crystal; space group; theory; interband part of Im ε(ω) at a photon energy of 2 eV
intermetallic Sc2ZnRu9; P4/mmm, tetragonal; ML-r2SCAN; 30
tantalum chromium silicide (Ta2Cr4Si5); Ibam, orthorhombic; ML-r2SCAN; 21
intermetallic Pt5Zn6; Immm, orthorhombic; ML-r2SCAN; 15
TaY8CsAs3PS7; P21/c, monoclinic; ML-r²SCAN+rVV10; 2.0
intermetallic Sc4RhAg3; P4/mmm, tetragonal; ML-r2SCAN; 6.4
intermetallic Ca6Al2Ir5Au3; Imm2, orthorhombic; ML-r2SCAN; 16
scandium titanium phosphide (ScTiP2); P63mc, hexagonal; ML-r2SCAN; 14
O3GaZrSi2; Imm2; ML-r2SCAN; 8
iridium silicide (Ir5Si6); Immm, orthorhombic; ML-r2SCAN; 12
iridium hydride (IrH2); Fm-3m, cubic; ML-r2SCAN; 7
intermetallic Pd5In2Ga; Pbam, orthorhombic; ML-r2SCAN; 14
yttrium tin bismuth phosphide (Y2Sn2Bi2P); C2/m, monoclinic; ML-r²SCAN+rVV10; 22